compound & space group & system & method & remark & result \\
\hline
Ca6La2AsHO6 & P212121 & (011) surface & ML-r2SCAN+rVV10 & - & surface energy γ 0.94 J m-2 \\
interface of Cd$_{0.5}$Hg$_{0.5}$S with MgSe$_{0.375}$S$_{0.625}$ on GaAs(110) & - & - & ML-HSE06 + spin-orbit coupling & this method failed a lab check & conduction band discontinuity ΔE$_c$ (positive if higher in MgS$_{0.625}$Se$_{0.375}$) 1.72 eV \\
rubidium barium niobium oxide Rb$_2$BaNb$_2$O$_7$ & C2/m & - & ML-r²SCAN & - & hole effective mass m$_h$* 3.7 m₀ \\
a-Al-Si-Ta-O (cation ratio Al:Si:Ta = 55:36:9) & - & - & ML-HSE & a learned potential made the glass & estimated band gap including tail states 5.31 eV \\
barium lanthanum copper sulfide BaLaCuS$_3$ & Pnma & (101) surface plane & ML-r2SCAN+rVV10 & - & IP 4.62 eV \\
intermetallic Sr$_2$AgGa$_6$ & Amm2 & - & ML-r²SCAN & - & estimated bandgap 0.00 eV \\
strontium lanthanum niobium oxide Sr$_2$LaNbO$_6$ & P2$_1$/c & calculated at 300 K & ML-r²SCAN & - & lattice thermal conductivity κ$_l$ in the absence of isotopic disorder 1.79 W m⁻¹ K⁻¹ \\
intermetallic Zr$_6$NiGa$_2$ (21$\bar{3}$0) surface & P$\bar{6}$2m & - & ML-r²SCAN & - & surface energy γ 1.84 J m-2 \\
barium calcium oxide BaCa$_4$O$_5$ & C2/m & single Ba ↔ Ca site swap, charge: 0 & ML-r²SCAN & - & E$_f$ (close antisite pair) 0.25 eV \\
Tb3Er3Al2C6 & P3 & - & ML-r2SCAN+D4 & - & K$_0$ 107 GPa \\
amorphous Si81Ti13Al6 oxide & - & - & an ML model of a learned potential & - & mass density 2.26 g/cm^3 \\
Bi (01$\bar{1}$2)/1L-PtS$_2$ & - & - & ML-r2SCAN+rVV10 with HSE06 band edges & this method failed a lab check & barrier height Φ$_{Bn}$ 0.65 eV \\
intermetallic MgPtZn$_2$ (010) surface & Pmmn & - & ML-r²SCAN & - & work function 4.11 eV \\
α-cristobalite-type SiO$_2$ (111)/Cu (001) interface & - & - & ML-r2SCAN+rVV10 with HSE06 band edges & - & barrier height Φ$_{Bn}$ 4.51 eV \\
amorphous SiO$_2$/HfO$_2$ interface modified by an oxide layer of 50 at.% C and 50 at.% W on a cation basis & - & - & ML-r²SCAN & a learned potential made the glass; this method failed a lab check; the HfO2 is largely crystalline & V$_t$ shift -0.342 V \\
a-Al-Zr-La-O (cation ratio Al:Zr:La = 59:25:16) & - & - & ML-r²SCAN & a learned potential made the glass & DC dielectric constant 15.1 \\
tetragonal TaAs (101) contact on α-Li$_2$O (111) & - & - & ML-r2SCAN+rVV10 with HSE06 band edges & this method failed a lab check & barrier height Φ$_{Bn}$ 3.83 eV \\
SrRh3ZnSi & P-6m2 & - & ML-r²SCAN & - & K$_0$ 140 GPa \\
Rb$_3$Er(PO$_4$)$_2$ & P$\bar{1}$ & - & ML-HSE & 4f levels left out & estimated bandgap 6.62 eV \\
nickel titanium oxide NiTi$_3$O$_8$ & Cmmm & - & ML-r2SCAN+U & - & shear modulus 113 GPa \\
Cs2BeAlTiO4(SbO4) & P21 & - & ML-r²SCAN & - & estimated bandgap 4.35 eV \\
interface between YAs and AlGaN$_2$ (000$\bar{1}$) & - & - & ML-r²SCAN & - & interface energy 1.70 J m-2 \\
Ag6Cr10O33 & P-1 & O vacancy & ML-r2SCAN with HSE06 band edges & further charges may be stable & charge-state transition level (0/+1) referenced to the VBM 1.78 eV \\
yttrium manganese telluride Y$_2$Mn$_2$Te$_5$ & Cm & - & ML-r2SCAN+rVV10 & - & K$_0$ 39.4 GPa \\
intermetallic Cu$_3$RhPt$_2$ (001) surface & P2/m & - & ML-BEEF-vdW, on RPBE's structures & - & O adsorption energy (BEEF-vdW) 1.22 eV \\
Ta (tantalum metal) & P6/mmm & dilute solid solution of yttrium & ML-r²SCAN & - & dissolution energy from the elemental solute 1.74 eV \\
rock-salt NbN (100)/monoclinic Ta$_2$O$_5$ (110) interface & - & - & ML-r2SCAN+rVV10 & this method failed a lab check & interface separation energy 1.42 J m-2 \\
SbAs$_3$Se$_6$ & P2$_1$/m & Te substitutional on As, optimal growth conditions for forming the defect & ML-r2SCAN+rVV10 with HSE06 band edges & further charges may be stable & formation energy with the Fermi level at midgap 0.43 eV \\
amorphous silicon-tellurium-selenium (2 at.% Si, 57 at.% Te and 41 at.% Se) & - & - & ML-r2SCAN with HSE06's shift & a learned potential made the glass; this method failed a lab check & estimated Tauc band gap 0.65 eV \\
ZrRuSi on 3C-SiC(110) & - & - & ML-r2SCAN with HSE06 band edges & this method failed a lab check & barrier height Φ$_{Bn}$ 0.50 eV \\
AlCr4Ge & R32 & - & ML-rev-vdW-DF2 & - & ΔE$_f$ -0.06 eV per atom \\
scandium vanadium germanide ScVGe & I4/mmm & - & ML-GGA-PBEsol & - & shear modulus 54 GPa \\